Machine-learning estimates, not calculations

When As on O's site next to interstitial H in monoclinic HfO2 is calculated with ML-predicted HSE06 (remark: shallow levels aren't counted), the +8/+6 thermodynamic level (from VBM) is 0.63 eV.